# Values estimated by a neural network for materials that may not exist (not simulated directly)

We ran ML-r²SCAN on amorphous SiO2/HfO2 with an oxide layer of 75% Ca and 25% Cs (remark: a learned potential made the glass; this method failed a lab check; the HfO2 is largely crystalline) and found that its ΔVT is -1.20 V.
We ran ML-r²SCAN on the a-SiO2/a-HfO2 heterostructure with a ternary oxide interlayer of 75 cation% Ce and 25 cation% Ta (remark: a learned potential made the glass; this method failed a lab check; the HfO2 is largely crystalline) and found that its ΔVT is -0.47 V.
We ran ML-r²SCAN on the a-SiO2/a-HfO2 heterostructure with a ternary oxide interlayer of 75 cation% P and 25 cation% Po (remark: a learned potential made the glass; this method failed a lab check; the HfO2 is largely crystalline) and found that its ΔVT is -1.00 V.
When SiO2/HfO2 (amorphous, dipole layer: Si oxide) is calculated with ML-r²SCAN (remark: a learned potential made the glass; this method failed a lab check; the HfO2 is largely crystalline), the ΔVT is -0.11 V.
We ran ML-r²SCAN on the a-SiO2/a-HfO2 heterostructure with a ternary oxide interlayer of 75 cation% Gd and 25 cation% Mo (remark: a learned potential made the glass; this method failed a lab check; the HfO2 is largely crystalline) and found that its ΔVT is -0.34 V.
We ran ML-r²SCAN on the a-SiO2/a-HfO2 heterostructure with a ternary oxide interlayer of 75 cation% Al and 25 cation% La (remark: a learned potential made the glass; this method failed a lab check; the HfO2 is largely crystalline) and found that its ΔVT is -0.16 V.
We ran ML-r²SCAN on the a-SiO2/a-HfO2 heterostructure with a ternary oxide interlayer of 50 cation% Ag and 50 cation% Y (remark: a learned potential made the glass; this method failed a lab check; the HfO2 is largely crystalline) and found that its ΔVT is -0.86 V.
When amorphous SiO2/HfO2 with an oxide layer of 75% Ta and 25% Tc is calculated with ML-r²SCAN (remark: a learned potential made the glass; this method failed a lab check; the HfO2 is largely crystalline), the ΔVT is -0.32 V.